Output of a DFT surrogate for materials that may not exist

We ran ML-r2SCAN+rVV10 with HSE06 band edges on a TiN(100) contact to CdTe(110) (remark: this method failed a lab check) and found that its barrier height ΦBn is 0.19 eV. We ran ML-r2SCAN meta-GGA on orthorhombic Mg₈CuZn₂ (Immm, No. 71) and found that its plasma frequency ωp is 5.88 eV. We ran ML-RPBE on the (211) surface of Sc2B (I4/mcm) and found that its energy of adsorption of CH₃ (GGA-RPBE) is -0.14 eV. We ran ML-r2SCAN meta-GGA on monoclinic AgSn₅Te₆ (C2/m, No. 12) and found that its resistivity ρ at 300 K is 81 μΩ·cm. We ran ML-r2SCAN meta-GGA on monoclinic CsAuIn₄ (Cm, No. 8) and found that its bulk modulus is 30.8 GPa. When tetragonal CsLiUF₈ (I4̄, No. 82) is calculated with ML-r2SCAN meta-GGA, the G-modulus is 6.6 GPa. When monoclinic Mg₂GeBi₃ (P2₁, No. 4) is calculated with ML-r2SCAN+rVV10, the estimated Eg is 0.00 eV. When a-SrO-ZrO₂ (molar ratio 54:46) is calculated with ML-r2SCAN+rVV10 (remark: a learned potential made the glass), the mass density is 4.78 g/cm³. We ran ML-HSE06 hybrid DFT on rhombohedral La₆WO₁₂ (R3̄, No. 148) and found that its estimated Eg is 4.61 eV. We ran ML-r2SCAN meta-GGA on the neutral In vacancy in cubic ScMgAuIn (F4̄3m, No. 216) (In-rich) and found that its E_f is 0.85 eV. We ran ML-HSE06 hybrid DFT on rhombohedral Rb₃ScSb₂Se₆ (R3, No. 146) and found that its estimated Eg is 2.23 eV. We ran ML-r2SCAN meta-GGA on the a-HfSiO₄–crystalline WZn interface (remark: a learned potential made the glass; this method failed a lab check) and found that its metal gate effective work function is 4.21 eV.